At the ML-HSE06 level, interstitial O in Cs6La3Gd4CuO14 (P1) (remark: further charges may be stable) shows an E(0/1-) - E_VBM of 1.20 eV.
At the ML-r²SCAN level, dilute-limit Sn incorporation in A15 molybdenum shows an E_sol relative to the pure solute element of 0.30 eV.